Within an ML model of the study of a defect (r2SCAN, against HSE06's band edges, with one trapped carrier's self-interaction removed), a silver substitutional on zinc (Ag_Zn) in Zn2SiS4 [I-4] (remark: further charges may be stable) is found to have a ΔHf of the defect at EF = E_VBM + Eg/2 in its most favorable growth limit of -0.02 eV. An interstitial hydrogen atom (H_i) in NiP64 [P-43m] was studied in an ML model of the study of a defect (r2SCAN, against HSE06's band edges) (remark: further charges may be stable), where its ΔHf of the defect at EF = E_VBM + Eg/2 in its most favorable growth limit equals 1.00 eV. H on O's site in Sr2ScGaO5 [Ima2] was studied in an ML model of the study of a defect (r2SCAN+rVV10, against HSE06's band edges) (remark: further charges may be stable), where its ΔHf of the defect at EF = E_VBM + Eg/2 in its most favorable growth limit equals 0.63 eV. Within ML-r2SCAN with HSE06 band edges, Rh on Cu's site in Cu2CdSiSe4 [Pmn21] (in the growth that favours it most) (remark: further charges may be stable) is found to have a defect formation energy with EF halfway between the VBM and CBM of 2.08 eV. Within ML-r2SCAN with HSE06 band edges, an oxygen self-interstitial (O_i) in Al2GaI9O27 [P-3] (optimal growth conditions for forming the defect) (remark: further charges may be stable) is found to have a defect formation energy with EF halfway between the VBM and CBM of 1.91 eV. An interstitial lithium atom (Li_i) in BaCd2Sb2 [Pnma] was studied in an ML model of the study of a defect (r2SCAN+rVV10, against HSE06's band edges) (remark: further charges may be stable), where its ΔHf of the defect at EF = E_VBM + Eg/2 in its most favorable growth limit equals 0.69 eV. Within ML-r2SCAN with HSE06 band edges, an interstitial lithium atom (Li_i) in ABW-type RbAlSiO4 (optimal growth conditions for forming the defect) (remark: further charges may be stable) is found to have a defect formation energy with EF halfway between the VBM and CBM of -0.54 eV. Within ML-r2SCAN+rVV10 with HSE06 band edges, a rubidium self-interstitial (Rb_i) in vacancy-ordered double perovskite rubidium hexaiodoplatinate (optimal growth conditions for forming the defect) (remark: further charges may be stable) is found to have a defect formation energy with EF halfway between the VBM and CBM of 1.19 eV.